These calculated values have been blurred a little, so none is exact.

Applied to a MgCu2 contact on Si(001) (remark: this method failed its lab check), approximate r2SCAN with HSE06 band edges gives the n-type barrier height as about 0.16 eV.
Question: For CuPd(110) deposited on In2O3(0001) (corundum type), what is the n-type barrier height in approximate r2SCAN+rVV10 with HSE06 band edges? Answer: -0.29 eV.
Using approximate r2SCAN+rVV10 with HSE06 band edges, we find that the n-type barrier height for monolayer WSe2 on Pd(110) (remark: this method failed a lab check: a barrier's change between two contacts, against spectra) is about 0.82 eV.
Note that the approximate r2SCAN with hybrid band edges CBO (insulator minus the semiconductor) for the Nb2O5–1L MoSe2 interface (remark: a learned potential made the glass; this method failed its lab check) is -0.11 eV.
Note that the approximate r2SCAN with HSE06 band edges n-type barrier height for a NiSi contact on Si(001), with interfacial Pt (remark: this method failed its lab check) is about 0.7 eV.
System: Al3Sc(111) deposited on olivine-structured BeAl2O4(101); functional: approximate r2SCAN+rVV10 with HSE06 band edges; n-type barrier height: 3.72 eV.
In the case of an YB12 contact on Si(110) (remark: this method failed its lab check), the n-type barrier height from approximate r2SCAN with HSE06 band edges is 0.8 eV.
If approximate r2SCAN+rVV10 with HSE06 band edges is used for a Ni3Se2(01-12)/BaAgP(10-10) Schottky contact (remark: this method failed a lab check: a barrier's change between two metals on one substrate), the resulting n-type barrier height is about 0.58 eV.
